{"compound": "Co₂LaZn₅", "space_group": "Immm", "method": "ML-r2SCAN", "estimated bandgap energy [eV]": 0.00}
{"compound": "GeMoSi", "space_group": "I4mm", "system": "(114) slab", "method": "ML-r2SCAN", "specific surface energy [J/m2]": 2.05}